Calculated results with some random noise added

polar orthorhombic hafnium(IV) oxide in Pca2$_{1}$, orthorhombic, silicon-lanthanum pair (Si$_\text{Hf}$–La$_\text{Hf}$)
functional: approximate HSE
transition level above valence band (0/-1): 0.94 eV

monoclinic zirconium(IV) oxide, migration of the tin interstitial, charge state 0
functional: approximate r²SCAN
migration barrier (along [1 0 1]): 2.52 eV

zinc-blende gallium monophosphide, migration of the tin interstitial, charge state 0
functional: approximate HSE
migration barrier (in all three dimensions): 1.12 eV

4H-carborundum in P6$_{3}$mc, hexagonal, complex of vanadium on the silicon site and chlorine on the carbon site
functional: approximate HSE
transition level above valence band (+3/+2): 0.33 eV

C in Fd-3m, As on C's site next to S on C's site
functional: approximate HSE
remark: As_C–S_C(0) has rearranged away from the named sites; the host may rearrange around As_C–S_C(0)
binding energy (positive if they attract) (As_C(0) + S_C(0) → As_C–S_C(0)): 3.56 eV

w-aluminium nitride, vacancy-beryllium pair (V$_\text{Al}$–Be$_\text{Al}$)
functional: approximate HSE
remark: Be_Al–v_Al(+1) can rearrange into a lower defect; the host may rearrange around Be_Al–v_Al(+1); Be_Al–v_Al can rearrange into a lower defect
transition level above valence band (+1/0): 1.53 eV